CoNbO4 [I41md], antisite niobium on the cobalt sublattice
functional: ML-r2SCAN with HSE06 band edges
remark: further charges may be stable
(-1/0) acceptor level above the valence band: 2.73 eV

Cs5Mg4Pd3F19 [I4/mmm]
functional: ML-DFT (r2SCAN)
hole effective mass mh*: 11.6 m_0